* WIn<sub>26</sub>As<sub>26</sub>Se (110) [F-43m]: ML-r²SCAN+rVV10 work function Φ 4.7 eV